Provenance: each value below was estimated by a machine-learned model emulating the named method, and none was calculated or measured. Some random noise has been added.

In the case of Ba replacing Ge adjacent to As replacing Ge (Ba_Ge–As_Ge) in zinc-blende Si0.5Ge0.5 (F-43m, alloy with ordered site occupancy), the binding energy (positive if they attract) (between neutral defects) from ML-hybrid DFT (HSE06) is 1.5 eV.
[ML-hybrid DFT (HSE06)] The association energy (positive if bound) for neutral defects for a complex of a phosphorus atom occupying a silicon lattice site and a nitrogen interstitial defect in zinc-blende SiGe (long-range-ordered alloy) is 1.1 eV.
For reference, the ML-hybrid DFT (HSE06) binding energy (positive if they attract) (between neutral defects) for Fe on Si's site next to Zn on Si's site in zinc-blende SiGe (F-43m, an ordered alloy) is 0.3 eV.
Result for Au on Ge's site next to vanadium on Si's site in zinc-blende SiGe (F-43m, an ordered alloy), ML-hybrid DFT (HSE06) level, E_bind for neutral pair from neutral constituents (> 0 is attractive): 1.4 eV.
Density functional theory with ML-hybrid DFT (HSE06) puts the pairing energy (neutral pair from neutral constituents, > 0 is attractive) for the H-Nb pair (H_Si–Nb_Ge) in zincblende SiGe (ordered mixed crystal) at about 3.07 eV.
Applied to the Ba-Br pair (Ba_Si–Br_Ge) in zincblende Si0.5Ge0.5 (#216, long-range-ordered alloy), ML-hybrid DFT (HSE06) gives the complex binding energy for neutral pair from neutral constituents (positive if bound) as 3.7 eV.
